Approximate values from a learned model for possibly hypothetical materials.

| Compound | Space group | Method | Plasmonic quality −ε1/ε2 at 633 nm |
|---|---|---|---|
| ScPd2Cu3 | C2/c | ML-r²SCAN | 0.08 |
| Ca2Au3Sn2 | R-3m | ML-r²SCAN | 0.18 |
| Ti8Bi | I4/mmm | ML-r²SCAN | 0.07 |
| LaPt4Ga | Cmmm | ML-r²SCAN | 0.20 |
| YMgPdZn | F-43m | ML-r²SCAN | 1.77 |
| Ag4CoZn | I4/mcm | ML-r²SCAN | 0.90 |
| EuTiCr3As5 | P4/nmm | ML-r²SCAN | 0.00 |
| Ba2Hf3Mg4 | P-3m1 | ML-r²SCAN | 0.19 |
| Ba2Sr3Si3Sn24Pd13Rh | Cmcm | ML-r²SCAN | 0.10 |
| BaMg2V4Zn5Rh8 | Immm | ML-r²SCAN | 0.06 |
| TaCo5 | Cmmm | ML-r²SCAN | 0.00 |
| La3Al4Ga4Pt3Au | P-4m2 | ML-r²SCAN | 0.19 |